## TiTa₄Pd₅ (P4/mmm, #123)
ML-r²SCAN results
B_0: 211 GPa

## cubic sodium chloride (110) on a tetragonal potassium tetrachloropalladate(II) (100) substrate
ML-r2SCAN+rVV10 results
remark: this method failed a lab check
work per unit area to separate the interface into two free surfaces: 0.3 J m-2